Task: estimate the ML-r2SCAN+rVV10 with HSE06 band edges result for cubic PdCu3(100) deposited on chalcopyrite AgAlTe2(101) (remark: this method failed a lab check).
Answer: Schottky barrier to the conduction band 1.12 eV

Q: What does ML-r2SCAN+rVV10 with HSE06 band edges give for rutile RuO2(110) deposited on tetragonal Ca3BN3(110) (remark: this method failed a lab check)?
A: The Schottky barrier to the conduction band is 1.11 eV.